Estimated by a model fitted to DFT

[ML-predicted HSE06] monoclinic HfO2, K on Hf's site next to Sc on Hf's site: pair binding energy (K_Hf(-1) + Sc_Hf(-1) → K_Hf–Sc_Hf(-2)) = 0.49 eV
[surrogate HSE06] 4H-SiC, Cl on Si's site next to Sb on Si's site: pair binding energy (Cl_Si(-2) + Sb_Si(+1) + e⁻ → Cl_Si–Sb_Si(-2)) = 1.2 eV